Estimates for ideal, clean interfaces

Q: What does surrogate r2SCAN+rVV10 give for P63/mmc PtSb(10-10) on Pna21 BiInO3(100) (remark: this method failed a lab check: work of separation)?
A: The work of separation W_sep is 0.66 J m-2.

Task: estimate the surrogate r2SCAN+rVV10 result for P6/mmm TaB₂(101̄2)/Pnma CaSc₂O₄(001) (remark: this method failed a lab check: work of separation).
Answer: work of separation W_sep 1.94 J m-2

Q: What does surrogate r2SCAN+rVV10 give for R3̄m Y₂C(0001)/Pm3̄n Nb₃Au(100)?
A: The work of separation W_sep is 2.89 J m-2.

Q: What does surrogate r2SCAN+rVV10 give for Cmcm HfSi2(001) on I4/mmm TiAl3(001)?
A: The work of separation W_sep is 3.22 J m-2.